At the ML-DFT (r2SCAN) level, Sc and Sn on each other's sites in ScMn6Sn6 (P6/mmm) (charge: 0) shows a formation energy of a close antisite pair of 1.20 eV.

According to ML-hybrid DFT (HSE06), the point defect Fe<sub>Bi</sub> in BiMgBa<sub>2</sub>Sb (No. 36) (remark: further charges may be stable) has an E(0/1−) - E<sub>VBM</sub> of 0.62 eV.